Estimated by a model fitted to DFT

With ML-predicted r2SCAN+rVV10, we obtain for a cubic LaRh2(100)/tetragonal Cu2ZnGeS4(001) junction (remark: this method failed a lab check: work of separation) a work of separation of 2.2 J/m².

With ML-predicted r2SCAN+rVV10, we obtain for a hexagonal La(0001)/cubic Nb3Pt(111) junction a work of separation of 3.3 J/m².

Calculations on an α-Ga(001)/body-centered cubic Na(110) junction with ML-predicted r2SCAN+rVV10 yield a work of separation of 1.2 J/m².

With ML-predicted r2SCAN+rVV10, we obtain for an orthorhombic Mo2C(101)/orthorhombic Cu2GeTe3(101) junction a work of separation of 2.9 J/m².

With ML-predicted r2SCAN+rVV10, we obtain for a hexagonal MnAs(10-10)/tetragonal CuAu(001) junction a work of separation of 2.2 J/m².

Calculations on a D8m W5Si3(110)/C15 PrPt2(110) junction with ML-predicted r2SCAN+rVV10 yield a work of separation of 3.7 J/m².

Calculations on a wurtzite-stannite Cu2MgSiS4(010)/monoclinic TaON(111) junction with ML-predicted r2SCAN+rVV10 yield a work of separation of 0.9 J/m².

With ML-predicted r2SCAN+rVV10, we obtain for an orthorhombic Pd3B(001)/face-centered cubic Pt(111) junction a work of separation of 3.6 J/m².

With ML-predicted r2SCAN+rVV10, we obtain for a hexagonal Pd2Ge(10-10)/C49 HfGe2(010) junction a work of separation of 2.9 J/m².

With ML-predicted r2SCAN+rVV10, we obtain for a trigonal Ti6O(0001)/rhombohedral SmSI(0001) junction (remark: this method failed a lab check: work of separation) a work of separation of 1 J/m².

Calculations on P-4m2 AlGaAs2(001) [zincblende (100)] on Fm-3m NaCl(100) with ML-predicted r2SCAN+rVV10 yield a work of separation of 0.4 J/m².

Calculations on a proustite Ag3AsS3(11-20)/cubic LaP(100) junction with ML-predicted r2SCAN+rVV10 yield a work of separation of 1 J/m².

Calculations on an orthorhombic BiVO4(010)/matlockite-type BaHBr(001) junction with ML-predicted r2SCAN+rVV10 yield a work of separation of 0.3 J/m².

With ML-predicted r2SCAN+rVV10, we obtain for a cubic ScAl3(110)/trigonal ZrTe2(0001) junction a work of separation of 0.9 J/m².

With ML-predicted r2SCAN+rVV10, we obtain for a cubic ScAuSn(110)/tetragonal Na2HgO2(110) junction a work of separation of 1.7 J/m².

With ML-predicted r2SCAN+rVV10, we obtain for Fd-3m LaMg2(100) on F-43m InAs(100) (remark: this method failed a lab check: work of separation) a work of separation of 2.8 J/m².

With ML-predicted r2SCAN+rVV10, we obtain for a hexagonal Ti(0001)/double perovskite Ca3WO6(10-1) junction (remark: this method failed a lab check: work of separation) a work of separation of 3.1 J/m².

With ML-predicted r2SCAN+rVV10, we obtain for a tetragonal MoSi2(001)/hexagonal Ta4AlC3(0001) junction a work of separation of 4.5 J/m².

Calculations on a cubic KCl(110)/cubic ZnSe(110) junction with ML-predicted r2SCAN+rVV10 yield a work of separation of 0.3 J/m².

With ML-predicted r2SCAN+rVV10, we obtain for a M-GdNbO4(010)/cubic Ar(111) junction a work of separation of 0.1 J/m².

With ML-predicted r2SCAN+rVV10, we obtain for Fm-3m ThSe(100) on Fd-3m YRh2(100) a work of separation of 2.6 J/m².

Calculations on Ce(001)/NiSi2(110) (fluorite structure) with ML-predicted r2SCAN+rVV10 (remark: this method has passed no lab check, and failed one on pairs that react) yield a work of separation of 3.3 J/m².

With ML-predicted r2SCAN+rVV10, we obtain for a hexagonal PtSb(10-10)/tetragonal AgInS2(110) junction (remark: this method failed a lab check: work of separation) a work of separation of 1 J/m².

With ML-predicted r2SCAN+rVV10, we obtain for Im-3m K(110) on I4/mcm Mo2B(211) a work of separation of 1.1 J/m².

With ML-predicted r2SCAN+rVV10, we obtain for a rhombohedral PdCoO2(01-15)/hexagonal Hf5Al3N(0001) junction a work of separation of 4.3 J/m².

With ML-predicted r2SCAN+rVV10, we obtain for a face-centered cubic Al(110)/cubic Ca(111) junction a work of separation of 1.7 J/m².

With ML-predicted r2SCAN+rVV10, we obtain for Hf(0001)/NbC(110) (rock salt structure) (remark: this method has passed no lab check, and failed one on pairs that react) a work of separation of 5 J/m².

Calculations on a cubic TbHg(100)/rhombohedral RbSmO2(10-14) junction with ML-predicted r2SCAN+rVV10 (remark: this method failed a lab check: work of separation) yield a work of separation of 1.5 J/m².

Calculations on Fm-3m Pd(111) on Pbam Y4C5(110) with ML-predicted r2SCAN+rVV10 yield a work of separation of 3.3 J/m².

With ML-predicted r2SCAN+rVV10, we obtain for a face-centered cubic Pt(111)/cubic LaAlO3(110) junction (remark: this method failed a lab check: work of separation) a work of separation of 1.5 J/m².

With ML-predicted r2SCAN+rVV10, we obtain for a cubic LaSe(100)/orthorhombic FeAl3Si2(100) junction a work of separation of 1.3 J/m².

With ML-predicted r2SCAN+rVV10, we obtain for an orthorhombic YCuS2(001)/trigonal Er2O2Se(0001) junction a work of separation of 0.6 J/m².